Estimates for ideal, clean interfaces

HoRh (110) (Pm-3m) covered by TiGa3 (112) (I4/mmm); surrogate r2SCAN+rVV10; interface separation energy: 2.7 J/m2